Surrogate-model predictions

With ML-predicted HSE06 hybrid DFT, we obtain for interstitial Mn next to interstitial N in diamond cubic Si (space group Fd-3m) a binding energy of the complex (Fermi level at the conduction band minimum, > 0 is attractive) of 2.19 eV.

With surrogate HSE06 hybrid DFT, we obtain for the C_i–Ba_Si complex in 4H-CSi a binding energy of the complex (Fermi level at the conduction band minimum, > 0 is attractive) of 0.15 eV.

Calculations on the Sr_Ga–F_O complex in beta-Ga2O3 with surrogate HSE06 hybrid DFT yield a binding energy of the complex ((F_O–Sr_Ga)^0 formed from F_O^+1 + Sr_Ga^-1, > 0 is attractive) of 0.94 eV.

Calculations on the La_Ga–Hf_Ga complex in wurtzite GaN with surrogate HSE06 hybrid DFT yield a binding energy of the complex (neutral pair from neutral constituents, > 0 is attractive) of 0.12 eV.

With estimated HSE06 hybrid DFT, we obtain for the Na_Zn–Be_Zn complex in GaInO4Zn (space group P2/m, No. 10) (compositionally ordered alloy) a binding energy of the complex (neutral pair from neutral constituents, > 0 is attractive) of 0.58 eV.

Calculations on Br on O's site next to Cd on Si's site in α-quartz SiO2 (space group P3221) with ML-HSE06 hybrid DFT yield a binding energy of the complex ((Br_O–Cd_Si)^-1 formed from Br_O^+1 + Cd_Si^-2, > 0 is attractive) of 3.28 eV.

With ML-estimated HSE06 hybrid DFT, we obtain for the Se_O–La_Hf complex in monoclinic HfO2 a binding energy of the complex (Fermi level at the host's own trapped hole's level, > 0 is attractive) of 0.53 eV.

With ML-estimated HSE06 hybrid DFT, we obtain for the Mg_Sn–F_O complex in rutile O2Sn (space group P4_2/mnm, No. 136) a binding energy of the complex ((F_O–Mg_Sn)^-1 formed from F_O^+1 + Mg_Sn^-2, > 0 is attractive) of 1.47 eV.

Calculations on Ti on Ga's site next to a vacancy of As in CuAu-I ordered InGaAs2 (space group P-4m2) (an ordered alloy) with ML-predicted HSE06 hybrid DFT yield a binding energy of the complex (neutral pair from neutral constituents, > 0 is attractive) of 0.16 eV.

Calculations on the Se_Te–Ca_Zn complex in zinc-blende TeZn with estimated HSE06 hybrid DFT yield a binding energy of the complex ((Ca_Zn–Se_Te)^0 formed from Ca_Zn^0 + Se_Te^0, > 0 is attractive) of 0.3 eV.

With ML-predicted HSE06 hybrid DFT, we obtain for the Ru_Ge–C_Si complex in zinc-blende GeSi (space group F-43m, No. 216) (compositionally ordered alloy) a binding energy of the complex (Fermi level at the valence band maximum, > 0 is attractive) of 0.28 eV.

Calculations on Sn on C's site next to interstitial Cu in C (space group Fd-3m) with surrogate HSE06 hybrid DFT yield a binding energy of the complex (Fermi level at the valence band maximum, > 0 is attractive) of 0.01 eV.